Output of a DFT surrogate for known or invented materials (not calculations):

Calculations on Pc Ag2ZnSiS4(010) on I-42d CuGaSe2(110) with ML-r2SCAN+rVV10 with HSE06 band edges yield a valence band step from CuGaSe₂ to Ag₂ZnSiS₄ of -1.1 eV.
With ML-r2SCAN with hybrid band edges, we obtain for a-Sc₀.₉Si₀.₁O₁.₃₃N₀.₁₅/GaN (remark: a learned potential made the glass; this method failed a lab check) a conduction band offset (Sc₀.₉Si₀.₁O₁.₃₃N₀.₁₅ relative to GaN) of 1.8 eV.
Calculations on ZnGa₂Se₄ (zinc gallium selenide) [C2] with ML-DFT-HSE06 yield an estimated energy band gap of 2.4 eV.
With ML-r2SCAN+rVV10, we obtain for the cubic InAs(110)/rhombohedral GaF₃(101̄4) interface (remark: this method failed a lab check) a work of separation of 0.8 J m⁻².